| Formula | Theory | Remark | Ideal work of separation (W_sep) [J/m^2] |
|---|---|---|---|
| TiN(001)–TaSi2(11−21) (C40 type) interface | ML-r²SCAN+rVV10 | this method failed a lab check | 2.03 |